Q: What does ML-DFT (r2SCAN) give for Tb4Mo2C3P3 (Pnma) (remark: 4f levels left out)?
A: The predicted band gap is 0.0 eV.

Q: What does ML-r²SCAN with HSE06 band edges give for Os deposited on 3C-SiC(001) (remark: this method failed a lab check)?
A: The electron barrier is 0.7 eV.

Task: estimate the ML-DFT (r2SCAN) result for La5ZnTe4 (I4/m).
Answer: resistivity at 300 K 66 μΩ cm

Task: estimate the ML-r²SCAN+rVV10 result for a (110)-oriented B3AsO6 surface (Aem2).
Answer: surface energy 0.3 J/m2